Values estimated by a neural network for possibly hypothetical materials

manganese chromium thorium oxide MnCrThO6 in Pm-3m, temperature: 300 K; ML-r²SCAN+U; phonon frequency below which 50% of the heat is carried: 82.3 cm-1
intermetallic La2Cu4InGa3 in P-4m2; ML-DFT-r2SCAN; imaginary part of the interband dielectric function at 2 eV: 13.4
Ba3Pd3Mg8 in Immm; ML-DFT-r2SCAN; imaginary part of the interband dielectric function at 1.5 eV: 15.6
SrPd4F12 in Im-3; ML-DFT-r2SCAN; F_vib(1000 K): -322 meV/atom
Si2N in I41/amd; ML-DFT-r2SCAN; energy of the lowest plasmon mode: 11.3 eV
rubidium radium hafnium fluoride RbRaHfF7 in Cmcm; ML-DFT-r2SCAN; mass density: 6.11 g/cc
Li2CdGeTe4 in Pmn21, temperature: 300 K; ML-DFT-r2SCAN; median phonon group velocity (heat-carrying modes): 1.38 km s⁻¹
Y3Si7Ga2 in R-3m; ML-DFT-r2SCAN (remark: probably metallic, and in good metals electrons carry most of the heat); theoretical minimum κL: 0.93 W/m-K